ML estimates

crystal & symmetry & theory & remark & highest phonon wavenumber at q = 0 (without LO–TO splitting) [1/cm] \\
\hline
BaV$_8$CrSb$_2$O$_{25}$ & P$\bar{1}$, No. 2 & ML-r2SCAN+U & without LO-TO splitting & 941 \\
Rb$_3$Sb(O$_2$)$_4$ & I$\bar{4}$2m, No. 121 & ML-DFT (r2SCAN) & without LO-TO splitting & 864 \\
Na$_3$Li$_3$Y$_4$O$_9$ & R3m, No. 160 & ML-hybrid DFT (HSE06) & without LO-TO splitting & 691 \\
SrTiFe$_{21}$O$_{35}$ & Fdd2, No. 43 & ML-r2SCAN+U & without LO-TO splitting & 728 \\
TlCaBrCl$_4$ & Pnma, No. 62 & ML-HSEsol & without LO-TO splitting & 294 \\
ordered In$_{0.25}$Ga$_{0.5}$Al$_{0.25}$As & Pmn2$_1$, No. 31 & ML-r2SCAN+rVV10 & without LO-TO splitting & 352 \\
La$_2$GeCO$_7$ & P1, No. 1 & ML-DFT (r2SCAN) & without LO-TO splitting & 1395 \\
Rb2Ni3Se4 & Fddd & ML-DFT (r2SCAN) & without LO-TO splitting & 287 \\
LiBaInO$_3$ & P2$_1$/m, No. 11 & ML-DFT (r2SCAN) & without LO-TO splitting & 602 \\
Cs$_4$Na$_8$Yb$_3$Cd$_3$Sb$_8$ & P222, No. 16 & ML-r2SCAN+rVV10 & without LO-TO splitting & 196 \\
TiV$_2$N$_2$ & Immm, No. 71 & ML-DFT (r2SCAN) & without LO-TO splitting & 623 \\
Ni$_3$Y$_4$O$_9$ & R32, No. 155 & ML-DFT (r2SCAN) & without LO-TO splitting & 655 \\
MgSe & Fm-3m & ML-HSEsol & without LO-TO splitting & 184 \\
Ca$_2$AgLuO$_6$ & R3, No. 146 & ML-DFT (r2SCAN) & without LO-TO splitting & 631 \\
LiBr·H$_2$O & Cmcm, No. 63 & ML-r2SCANh & without LO-TO splitting & 3549 \\
Eu2GeO3Cl2 & I4/m & ML-DFT (r2SCAN) & without LO-TO splitting & 774 \\
Nb$_3$O$_7$Cl & Pnma, No. 62 & ML-DFT (r2SCAN) & without LO-TO splitting & 976 \\
NaInS$_2$ & R$\bar{3}$m, No. 166 & ML-r2SCAN+rVV10 & without LO-TO splitting & 292 \\
CsNb$_6$S$_8$ & P$\bar{3}$, No. 147 & ML-DFT (r2SCAN) & without LO-TO splitting & 405 \\
YPtAlS$_6$ & P312, No. 149 & ML-DFT (r2SCAN) & without LO-TO splitting & 421 \\
Na2TiO3 & Cc & ML-DFT (r2SCAN) & without LO-TO splitting & 791 \\
CuMnHfS$_4$ & Pmmm, No. 47 & ML-DFT (r2SCAN) & without LO-TO splitting & 371 \\
Ta8Co16PtRh7 & R-3m & ML-DFT (r2SCAN) & without LO-TO splitting & 296 \\
NaScW$_2$O$_8$ & C2/c, No. 15 & ML-DFT (r2SCAN) & without LO-TO splitting & 942 \\
KAuS & Cmcm, No. 63 & ML-r2SCAN+rVV10 & without LO-TO splitting & 324 \\
AuPt$_3$ & P4/mmm, No. 123 & ML-DFT (r2SCAN) & without LO-TO splitting & 195 \\
sodium triselenide (Na$_2$Se$_3$) & Cmc2$_1$, No. 36 & ML-r2SCAN+rVV10 & without LO-TO splitting & 254 \\
Sr$_2$GdFe$_3$O$_8$ & P4/mmm, No. 123 & ML-r2SCAN+U & without LO-TO splitting & 707 \\
Dy$_2$Ru$_2$S$_7$ & Fd$\bar{3}$m, No. 227 & ML-DFT (r2SCAN) & without LO-TO splitting & 402 \\
CuNiP$_2$O$_7$ & P1, No. 1 & ML-r2SCAN+U & without LO-TO splitting & 1169 \\
La4Te2PIrS9 & I-42m & ML-HSEsol & without LO-TO splitting & 504 \\
CsBiTeSe & Cm, No. 8 & ML-r2SCAN+rVV10 & without LO-TO splitting & 160 \\